# Neural-network predictions (not calculations)

Sc3GaO (scandium gallium oxide) (No. 12), oxygen vacancy (V_{O}) diffusion, path: the easiest | ML-r2SCAN on a learned potential's paths | migration barrier 2.41 eV
Sr2Zr2B2O9 (No. 4), oxygen vacancy (V_{O}) diffusion, ion charge: -2, path: the easiest | ML-r2SCAN on a learned potential's paths | migration barrier 0.65 eV